Estimates for ideal, clean interfaces

Cmcm NiB(010) on Fm-3m SnF3(100) was studied in surrogate r2SCAN+rVV10 (remark: this method failed a lab check: work of separation), where its work of separation per unit area equals 0.48 J/m^2.